Estimates, from a fitted model

Columns: ML-estimated fundamental gap [eV]; ML-estimated enthalpy of formation from the elements [eV/atom]; ML-estimated high-frequency permittivity; ML-estimated Debye characteristic temperature [K]
Hg3Te1.9Se0.1Cl2 2.6 -0.51 6.2 120
Bi2S0.61Se2.39 0.39 -0.30 19.8 180
As0.1P1.9Se5 2.1 -0.07 7.0 170
SnS1.96V0.04 [P-3m1] 2.0 -0.52 7.1 230
BaMg2AlN3 3.0 -1.1 4.99 480
PbSe(PO4)2 4.6 -1.9 3.43 310
AlAuO3 2.7 -1.7 4.95 420
Ag3SI0.36Br0.64 1.0 -0.23 6.2 140
Be0.6Hg0.4Te 1.5 -0.30 8.8 200
Fe0.75Co0.25O2 0.9 -1.3 8.3 500
Bi9P0.6As1.4BrO18 3.2 -1.4 5.0 240
ScAgO0.25S1.75 2.0 -1.5 7.4 280
Cs9Mg4I3Cl14 6.3 -2.2 2.73 160
Ag1.2Cu0.8ZnGeSe4 1.4 -0.41 8.2 220
CaNb2V2O11 [Cm] 2.2 -2.8 4.45 440
europium dibromide (EuBr2) 3.5 -2.4 3.29 160
Li2CdGeSe4 2.2 -0.9 5.4 230
Rb2Ta2Ga2S9 2.2 -1.2 5.3 200
Zn2Sn2SbAs3 0.53 -0.20 13.5 260
K4Cu9(InSe3)4 1.5 -0.64 6.7 200
KTa6V3Te2O27 3.0 -2.5 4.33 340
Ir2Si3Se3 1.1 -0.64 12.5 340
Pb0.08Sn0.92ClI 2.8 -0.80 6.4 130
Eu(AsSe2)2 1.3 -0.74 10.3 180